Estimated by a model fitted to DFT

formula, space group, case, theory, remark, result
hafnium(IV) silicate, "I41/amd, No. 141", beryllium atom occupying a hafnium lattice site neighboring a rhenium atom occupying a hafnium lattice site, estimated HSE06, shallow levels aren't counted, E(−3/−4) - E_VBM 6.73 eV
monoclinic hafnium(IV) oxide, "P21/c, No. 14", iodine atom occupying an oxygen lattice site neighboring an yttrium atom occupying a hafnium lattice site, ML-HSE06, -, Eb (positive if bound) for Fermi level at the host's own trapped hole's level 1.3 eV
bixbyite yttrium sesquioxide, -, nitrogen atom occupying an oxygen lattice site neighboring the fluorine interstitial, ML-HSE06, -, Eb (positive if bound) for neutral defects 1.73 eV
monoclinic ZrO2, P21/c, B on Zr's site next to W on Zr's site, estimated HSE06, -, Eb (positive if bound) for B_Zr[0] + W_Zr[+2] -> (B_Zr–W_Zr)[+2] 0.59 eV
Sc2O3, Ia-3, "Ta migration by the vacancy mechanism, bixbyite, on Sc's site, paired with a vacancy of Sc, charge -3", ML-predicted r²SCAN, -, migration barrier 3.1 eV
HfZrO4, Pc, "Ag on Zr's site next to Sr on Hf's site, an ordered alloy", ML-HSE06, shallow levels aren't counted, E(+1/0) - E_VBM 0.6 eV
red copper oxide, "Pn-3m, No. 224", hafnium atom occupying a copper lattice site neighboring a phosphorus atom occupying an oxygen lattice site, ML-estimated HSE06, -, Eb (positive if bound) for Fermi energy at the valence band edge 0.28 eV
hexagonal lanthanum sesquioxide, -, "tantalum interstitial migration, q=+3", surrogate r²SCAN, -, migration barrier 1.96 eV
wurtzite GaN, P63mc, Si on Ga's site next to interstitial Be, ML-estimated HSE06, -, Eb (positive if bound) for Si_Ga[+1] + Be_i[+2] + 2 e⁻ -> (Si_Ga–Be_i)[+1] -0.2 eV
wurtzite ZnO, P63mc, Li on Zn's site next to P on O's site, estimated HSE06, shallow levels aren't counted, E(+2/0) - E_VBM 1.1 eV
2H-moly disulfide, "P63/mmc, No. 194", antimony atom occupying a molybdenum lattice site neighboring the oxygen interstitial, surrogate HSE06, shallow levels aren't counted, acceptor ionization energy (0/−1) 0.02 eV
aluminium nitride, -, "rhenium interstitial migration, q=+1", ML-predicted HSE06, -, migration barrier 2.49 eV
α-aluminum(III) oxide, -, lithium atom occupying an aluminum lattice site neighboring the carbon interstitial, ML-estimated HSE06, -, Eb (positive if bound) for Li_Al[−2] + C_i[−2] -> (Li_Al–C_i)[−4] -1.12 eV
4H-carborundum, -, titanium atom occupying a silicon lattice site neighboring the manganese interstitial, estimated HSE06, -, Eb (positive if bound) for Ti_Si[0] + Mn_i[+3] -> (Ti_Si–Mn_i)[+3] 0.66 eV
elemental silicon, -, substitutional lithium neighboring interstitial silicon, ML-estimated HSE06, -, Eb (positive if bound) for Li_Si[−1] + Si_i[+2] -> (Li_Si–Si_i)[+1] 3.98 eV
h-boron nitride, -, fluorine atom occupying a nitrogen lattice site neighboring a zirconium atom occupying a boron lattice site, estimated HSE06, shallow levels aren't counted, E(−1/−2) - E_VBM 5.43 eV